Surrogate-model predictions

With ML-predicted r2SCAN+rVV10, we obtain for Al3Sc(111) on Re-ended ReB2(0001) (rhenium diboride structure) (remark: this method has passed no lab check, and failed one on pairs that react) a reversible work per unit area to separate the interface into two free surfaces of 4.2 J/m2. Calculations on YCuS2 (001) deposited on ZrMo2O8 (20-1) with ML-predicted r2SCAN+rVV10 yield a work per unit area to separate the interface into two free surfaces of 0.4 J/m2. With ML-predicted r2SCAN+rVV10, we obtain for CoAl (110) on a fluorite-structured BaF2 (110) substrate (remark: this method failed a lab check: a work of adhesion's change between two substrates) a reversible work per unit area to separate the interface into two free surfaces of 0.5 J/m2. Calculations on TaN (10-10) (P-6m2) deposited on TmIn3 (110) with ML-predicted r2SCAN+rVV10 yield a work per unit area to separate the interface into two free surfaces of 1.8 J/m2. With ML-predicted r2SCAN+rVV10, we obtain for Ni (100) deposited on Al (100) a work per unit area to separate the interface into two free surfaces of 4.8 J/m2. Calculations on Ti3Se4 (10-10) deposited on ZnSe (110) with ML-predicted r2SCAN+rVV10 (remark: this method failed a lab check: work of separation) yield a work per unit area to separate the interface into two free surfaces of 0.8 J/m2. With ML-predicted r2SCAN+rVV10, we obtain for Ni2Si (100) deposited on Cu6Sn5 (001) a work per unit area to separate the interface into two free surfaces of 2.9 J/m2. With ML-predicted r2SCAN+rVV10, we obtain for P63/mmc AuSn(10-10) on Fm-3m SnTe(100) (remark: this method failed a lab check: work of separation) a work per unit area to separate the interface into two free surfaces of 0.8 J/m2.